Machine-learning estimates, not calculations

fcc Pt(100) deposited on trigonal NiTe$_{2}$(0001); ML-predicted r2SCAN+rVV10; work of separation W$_{sep}$ 2.5 J m-2
hexagonal Zr$_{5}$Si$_{3}$(10-10) deposited on cubic YIr$_{2}$(100); ML-predicted r2SCAN+rVV10; work of separation W$_{sep}$ 4.2 J m-2
Pmn21 AgCu2PS4(010) on Fm-3m PbS(111); ML-predicted r2SCAN+rVV10; work of separation W$_{sep}$ 0.3 J m-2
hexagonal Cd(10-11) deposited on cubic TiN(100); ML-predicted r2SCAN+rVV10; work of separation W$_{sep}$ 1 J m-2
orthorhombic Sr$_{3}$As$_{4}$(110) deposited on rock-salt LiI(100); ML-predicted r2SCAN+rVV10; work of separation W$_{sep}$ 0.5 J m-2
tetragonal Rb$_{2}$HgO$_{2}$(001) deposited on chalcopyrite MgGeP$_{2}$(001); ML-predicted r2SCAN+rVV10; work of separation W$_{sep}$ 0.4 J m-2
cubic AlAs(110) deposited on orthorhombic BaB$_{2}$Se$_{6}$(001); ML-predicted r2SCAN+rVV10; work of separation W$_{sep}$ 0.3 J m-2
hexagonal C(0001) deposited on rhombohedral Ca$_{2}$PI(10-14); ML-predicted r2SCAN+rVV10 (remark: this method failed a lab check: work of separation); work of separation W$_{sep}$ 0.2 J m-2
CuAu(101) on VC(110) (rock salt structure); ML-predicted r2SCAN+rVV10 (remark: this method has passed no lab check, and failed one on pairs that react); work of separation W$_{sep}$ 3.1 J m-2
ZrSi2-type HfGe$_{2}$(001) deposited on hexagonal VP(10-10); ML-predicted r2SCAN+rVV10; work of separation W$_{sep}$ 2 J m-2
B2 TiTc(110) deposited on hexagonal VB$_{2}$(10-12); ML-predicted r2SCAN+rVV10; work of separation W$_{sep}$ 4.7 J m-2
Fm-3m LiBr(110) on Pnma BaBr2(101); ML-predicted r2SCAN+rVV10; work of separation W$_{sep}$ 0.4 J m-2
rock-salt HoS(100) deposited on cubic LuRh$_{2}$(111); ML-predicted r2SCAN+rVV10; work of separation W$_{sep}$ 2.3 J m-2
Fm-3m Fe3Al(100) on Pm-3m SmRh(100); ML-predicted r2SCAN+rVV10; work of separation W$_{sep}$ 4.2 J m-2
Fm-3m PtIn2(111) on F-43m GaP(111)B; ML-predicted r2SCAN+rVV10 (remark: this method failed a lab check: work of separation); work of separation W$_{sep}$ 1.7 J m-2
rhombohedral GeTe(11-20) deposited on orthorhombic KAuO$_{2}$(010); ML-predicted r2SCAN+rVV10; work of separation W$_{sep}$ 0.3 J m-2
cubic LaPd$_{3}$(100) deposited on PuBr3-type DyCl$_{3}$(001); ML-predicted r2SCAN+rVV10 (remark: this method failed a lab check: work of separation); work of separation W$_{sep}$ 1 J m-2
C15 ScNi$_{2}$(110) deposited on trirutile MgSb$_{2}$O$_{6}$(001); ML-predicted r2SCAN+rVV10 (remark: this method failed a lab check: work of separation); work of separation W$_{sep}$ 4.6 J m-2
δ-NbN(100) deposited on orthorhombic Te$_{2}$SO$_{7}$(010); ML-predicted r2SCAN+rVV10 (remark: this method failed a lab check: work of separation); work of separation W$_{sep}$ 0.9 J m-2
Cmcm TlI(111) on P63/mmc InGaO3(10-12); ML-predicted r2SCAN+rVV10; work of separation W$_{sep}$ 0.6 J m-2
rhombohedral Ge$_{4}$As$_{2}$Te$_{7}$(0001) deposited on rhombohedral YI$_{3}$(0001); ML-predicted r2SCAN+rVV10; work of separation W$_{sep}$ 0.2 J m-2
monoclinic NbAs$_{2}$(001) deposited on cubic Si(110); ML-predicted r2SCAN+rVV10 (remark: this method failed a lab check: work of separation); work of separation W$_{sep}$ 2.8 J m-2
B2 TiRe(100) deposited on tetragonal Cu$_{2}$ZnSiTe$_{4}$(103); ML-predicted r2SCAN+rVV10 (remark: this method failed a lab check: work of separation); work of separation W$_{sep}$ 3.1 J m-2
Zn(0001) deposited on monoclinic tungsten trioxide-structured WO$_{3}$(010); ML-predicted r2SCAN+rVV10 (remark: this method failed a lab check: a work of adhesion's change between two substrates); work of separation W$_{sep}$ 0.6 J m-2